# Estimates from a network trained on simulations for real and hypothetical materials (not simulated directly)

a TaRu contact on AlGaSb2 (110) was studied in ML-r2SCAN with HSE06 band edges (remark: this method failed a lab check), where its n-type Schottky barrier height equals 0.4 eV.
Within ML-r2SCAN with HSE06 band edges, a NbRh contact on ZnTe (110) (remark: this method failed a lab check) is found to have an n-type Schottky barrier height of 1.0 eV.
VSi2 on 4H-SiC(0001) was studied in ML-r2SCAN with HSE06 band edges (remark: this method failed a lab check), where its n-type Schottky barrier height equals 1.5 eV.
a TaNi2Ga contact on H-terminated diamond (110) was studied in ML-r2SCAN with HSE06 band edges (remark: this method failed a lab check), where its n-type Schottky barrier height equals 4.9 eV.